Read every value below as a machine-learned estimate of what the stated method would give, not as a calculation or measurement. Some random noise has been added.

Result for an extra Nb atom between lattice sites at the SiGe(110) face beneath a layer of ScGe (remark: an idealized interface), ML-estimated r2SCAN level, interface segregation energy (referenced to the dopant inside the semiconductor, negative if the best interface site attracts it): -1.05 eV.
For the segregation energy (negative when the best interface site is more stable than a site inside the semiconductor) of an interface between IrO2 (rutile type) and Si(110) containing a single Li interstitial (remark: an idealized interface), ML-estimated r2SCAN yields about -1.05 eV.
In the ML-estimated HSE06 description of the nearest-neighbour pair of the Pd_i defect and one P atom in place of a host O atom in SnO, the neutral-pair binding energy (positive when the pair is more stable than its separate neutral parts) is about 1.4 eV.
Applied to MgO (Fm-3m) containing vanadium at an interstitial site and an interstitial Co atom as nearest neighbours, ML-estimated HSE06 gives the pair binding energy (energy of the isolated neutral defects minus that of the neutral pair) as about 4.2 eV.
Applied to a complex of substitutional F on the O site and the vanadium interstitial at nearest-neighbour separation in LaAlO3, ML-estimated HSE06 gives the pair dissociation energy (energy needed to split the neutral pair into isolated neutral defects) as 0.1 eV.
In this work, the neutral binding energy (referenced to the two isolated neutral defects, positive if pairing is favoured) for one Nb atom in an interstitial position and the Al interstitial side by side in Si2N2O (Cmc21) at the ML-estimated HSE06 level is about 1.7 eV.
Entry for the Tl(0001)/CrB-type NbB(111) stack with 8.5 atoms/nm² of C between the layers (remark: this method has passed no lab check, and failed one on pairs that react): ML-estimated r2SCAN+rVV10 relaxed work of separation (impurity left on the energetically preferred surface) = 1.0 J/m2.
The ML-estimated HSE06 value of the pairing energy (isolated neutral defects minus neutral pair, positive if bound) for La occupying one Ti site next to Y on the Sr sublattice in tetragonal SrTiO3 is 3.6 eV.
Here the neutral-state binding energy for a pair of adjacent defects in SiGe (F-43m) comprising Se occupying one Si site and the Ni-on-Si substitution is given by ML-estimated HSE06 as 1.49 eV.
With exchange and correlation described by ML-estimated HSE06, the binding energy (separated minus paired, all defects neutral) for a pair of adjacent defects in tetragonal SrTiO3 comprising Re substituting for Sr and W at a site normally held by Ti is about 2.11 eV.
Entry for the nearest-neighbour pair of Zr at an interstitial site and an extra F atom between lattice sites in InGaAs2 (P-4m2): ML-estimated HSE06 binding energy (cost of moving the two defects far apart, all species neutral) = 1.9 eV.
In the ML-estimated r2SCAN description of an interstitial Au atom at the interface that Si(110) forms with Pd (remark: an idealized interface), the bulk-to-interface transfer energy (dopant energy at the best interface site minus that in the semiconductor) is -3.3 eV.
The entry for the Au_i defect at the interface between Nb and Si(001) (remark: an idealized interface) records the ML-estimated r2SCAN best-site segregation energy (interface minus semiconductor interior) as -3.49 eV.
